1. interface of ZnS0.4375Te0.5625 with Ge, coherently strained to (001)-oriented InP: ML-HSE06+SOC (remark: this method failed a lab check) VBM of ZnS0.4375Te0.5625 relative to Ge -1.04 eV
2. interface of Al0.6875Ga0.3125P0.375Sb0.625 with Cd0.875Mg0.125S0.8125Se0.1875, coherently strained to (110)-oriented InP: ML-HSE06+SOC (remark: this method failed a lab check) VBM of Al0.6875Ga0.3125P0.375Sb0.625 relative to Cd0.875Mg0.125S0.8125Se0.1875 1.62 eV
3. ZnS0.4375Se0.5625/ZnS0.6875Se0.3125 on GaAs(001): ML-HSE06+SOC (remark: this method failed a lab check) VBM of ZnS0.4375Se0.5625 relative to ZnS0.6875Se0.3125 0.08 eV
4. interface of In0.0625Al0.9375N with In0.125Al0.1875Ga0.6875N, coherently strained to (10−10)-oriented Al0.75Ga0.25N: ML-HSE06+SOC (remark: this method failed a lab check) VBM of In0.0625Al0.9375N relative to In0.125Al0.1875Ga0.6875N -0.78 eV
5. interface of In0.8125Al0.1875P0.8125Sb0.1875 with In0.5Ga0.5As, coherently strained to (001)-oriented InP: ML-HSE06+SOC (remark: this method failed a lab check) VBM of In0.8125Al0.1875P0.8125Sb0.1875 relative to In0.5Ga0.5As -0.12 eV
6. interface of Al0.875Ga0.125As with In0.1875Al0.8125As0.4375P0.5625, coherently strained to (110)-oriented GaAs: ML-HSE06+SOC (remark: this method failed a lab check) VBM of Al0.875Ga0.125As relative to In0.1875Al0.8125As0.4375P0.5625 0.20 eV
7. Al0.5Ga0.5As0.3125Sb0.6875/GaAs on InP(110): ML-HSE06+SOC (remark: this method failed a lab check) VBM of Al0.5Ga0.5As0.3125Sb0.6875 relative to GaAs 0.28 eV
8. interface of In0.4375Ga0.5625P with In0.375Al0.625As0.125P0.875, coherently strained to (001)-oriented GaAs: ML-HSE06+SOC (remark: this method failed a lab check) VBM of In0.4375Ga0.5625P relative to In0.375Al0.625As0.125P0.875 0.25 eV
9. interface of In0.0625Ga0.9375Sb with In0.5Ga0.5As0.4375Sb0.5625, coherently strained to (001)-oriented Al0.75Ga0.25Sb: ML-HSE06+SOC (remark: this method failed a lab check) VBM of In0.0625Ga0.9375Sb relative to In0.5Ga0.5As0.4375Sb0.5625 0.19 eV
10. interface of AlAs0.9375Sb0.0625 with Ge, coherently strained to (001)-oriented InP: ML-HSE06+SOC (remark: this method failed a lab check) VBM of AlAs0.9375Sb0.0625 relative to Ge -1.03 eV
11. interface of MgS0.5625Se0.4375 with In0.5Al0.5As0.9375Sb0.0625, coherently strained to (001)-oriented GaAs0.5Sb0.5: ML-HSE06+SOC (remark: this method failed a lab check) VBM of MgS0.5625Se0.4375 relative to In0.5Al0.5As0.9375Sb0.0625 -1.95 eV
12. interface of GaAs0.0625Sb0.9375 with In0.125Al0.25Ga0.625As, coherently strained to (001)-oriented GaAs: ML-HSE06+SOC (remark: this method failed a lab check) VBM of GaAs0.0625Sb0.9375 relative to In0.125Al0.25Ga0.625As 1.19 eV
13. In0.6875Al0.3125P/AlP0.6875Sb0.3125 on GaAs0.9375P0.0625(001): ML-HSE06+SOC (remark: this method failed a lab check) VBM of In0.6875Al0.3125P relative to AlP0.6875Sb0.3125 -0.45 eV
14. interface of Hg0.6875Zn0.3125Te with Hg0.125Cd0.875Se0.0625Te0.9375, coherently strained to (110)-oriented InSb: ML-HSE06+SOC (remark: this method failed a lab check) VBM of Hg0.6875Zn0.3125Te relative to Hg0.125Cd0.875Se0.0625Te0.9375 0.32 eV
15. GaSb/AlAs0.375Sb0.625 on InP(001): ML-HSE06+SOC (remark: this method failed a lab check) VBM of GaSb relative to AlAs0.375Sb0.625 0.79 eV
16. interface of In0.9375Ga0.0625As with In0.125Ga0.875As0.4375Sb0.5625, coherently strained to (110)-oriented In0.3125Ga0.6875Sb: ML-HSE06+SOC (remark: this method failed a lab check) VBM of In0.9375Ga0.0625As relative to In0.125Ga0.875As0.4375Sb0.5625 -0.40 eV
17. interface of In0.3125Al0.6875As0.5Sb0.5 with AlAs0.625Sb0.375, coherently strained to (001)-oriented InP: ML-HSE06+SOC (remark: this method failed a lab check) VBM of In0.3125Al0.6875As0.5Sb0.5 relative to AlAs0.625Sb0.375 0.32 eV
18. In0.75Al0.1875Ga0.0625As/In0.25Al0.75As0.1875Sb0.8125 on InAs(001): ML-HSE06+SOC (remark: this method failed a lab check) VBM of In0.75Al0.1875Ga0.0625As relative to In0.25Al0.75As0.1875Sb0.8125 -0.31 eV
19. In0.3125Ga0.6875As0.5P0.5/In0.75Ga0.25P on GaAs(110): ML-HSE06+SOC (remark: this method failed a lab check) VBM of In0.3125Ga0.6875As0.5P0.5 relative to In0.75Ga0.25P 0.17 eV
20. interface of GaAs with In0.125Ga0.875As0.875P0.125, coherently strained to (001)-oriented AlAs0.625P0.375: ML-HSE06+SOC (remark: this method failed a lab check) VBM of GaAs relative to In0.125Ga0.875As0.875P0.125 0.00 eV
21. Al0.25Ga0.75As0.25Sb0.75/In0.75Al0.125Ga0.125As0.75Sb0.25 on GaSb(001): ML-HSE06+SOC (remark: this method failed a lab check) VBM of Al0.25Ga0.75As0.25Sb0.75 relative to In0.75Al0.125Ga0.125As0.75Sb0.25 0.27 eV
22. interface of Hg0.25Cd0.75S0.0625Te0.9375 with CdTe, coherently strained to (001)-oriented ZnTe: ML-HSE06+SOC (remark: this method failed a lab check) VBM of Hg0.25Cd0.75S0.0625Te0.9375 relative to CdTe 0.07 eV
23. AlAs0.9375P0.0625/Al0.6875Ga0.3125As0.125P0.875 on GaP0.6875Sb0.3125(001): ML-HSE06+SOC (remark: this method failed a lab check) VBM of AlAs0.9375P0.0625 relative to Al0.6875Ga0.3125As0.125P0.875 0.08 eV
24. MgS0.5625Te0.4375/Zn0.375Cd0.25Mg0.375Se on InP(001): ML-HSE06+SOC (remark: this method failed a lab check) VBM of MgS0.5625Te0.4375 relative to Zn0.375Cd0.25Mg0.375Se 0.40 eV